Machine-learning estimates, not calculations

[ML-predicted r²SCAN+rVV10] VNi3 (001) on Co2B (110): work of separation per unit area = 5.46 J/m2
[ML-predicted r²SCAN+rVV10] Hf2Ge (112) on Ti2N (210): work of separation per unit area = 3.72 J/m2
[ML-predicted r²SCAN+rVV10] NbAu2 (10-11) on CaWO4 (101) (remark: this method failed a lab check: work of separation): work of separation per unit area = 1.11 J/m2
[ML-predicted r²SCAN+rVV10] In (101) on TiCoSb (110) (remark: this method failed a lab check: work of separation): work of separation per unit area = 1.76 J/m2
[ML-predicted r²SCAN+rVV10] Fe (110) on AgGaTe2 (103) (remark: this method failed a lab check: work of separation): work of separation per unit area = 2.23 J/m2
[ML-predicted r²SCAN+rVV10] Fm-3m YSe(100) on I-4 ZnIn2Se4(100) (remark: this method failed a lab check: work of separation): work of separation per unit area = 0.98 J/m2
[ML-predicted r²SCAN+rVV10] I4/mmm KAgO(110) on P2/c GdTaO4(001): work of separation per unit area = 0.77 J/m2
[ML-predicted r²SCAN+rVV10] BaAg5 (0001) on BaAgSb (0001) (remark: this method failed a lab check: work of separation): work of separation per unit area = 0.84 J/m2
[ML-predicted r²SCAN+rVV10] Sn (100) on MoC (11-20): work of separation per unit area = 2.49 J/m2
[ML-predicted r²SCAN+rVV10] LiGaO2 (010) covered by Sc (0001) (remark: this method failed a lab check: a work of adhesion's change between two substrates): interface separation energy = 3.57 J/m2
[ML-predicted r²SCAN+rVV10] Ti (10-11) on Pd7Se4 (100): work of separation per unit area = 4.23 J/m2
[ML-predicted r²SCAN+rVV10] Pm-3m LaZn(110) on P63/mmc La(0001): work of separation per unit area = 1.73 J/m2
[ML-predicted r²SCAN+rVV10] YCu5 (10-10) on ZnO (0001)B (remark: this method failed a lab check: work of separation): work of separation per unit area = 2.9 J/m2
[ML-predicted r²SCAN+rVV10] Fe4N (110) on Pd3Te2 (010): work of separation per unit area = 3.25 J/m2
[ML-predicted r²SCAN+rVV10] P63/mcm Zr5Ge3(10-10) on R-3c GaF3(10-14) (remark: this method failed a lab check: work of separation): work of separation per unit area = 2.76 J/m2
[ML-predicted r²SCAN+rVV10] I4/mmm NbGa3(112) on Pm-3m PrHg(110): work of separation per unit area = 2.17 J/m2